Estimates for ideal, clean interfaces

ML-estimated r2SCAN+rVV10 predicts that the ZrMo2(111)/rhombohedral Al2O3(0001) interface (remark: this method failed a lab check: work of separation) has an ideal work of separation of 2.4 J m-2.